Estimated by a model fitted to DFT

Compound & Method & Work of separation W_sep [J/m²] \\
\hline
P63/mmc Lu(0001) on Pm-3m SrHg(100) & ML-estimated r2SCAN+rVV10 & 2.2 \\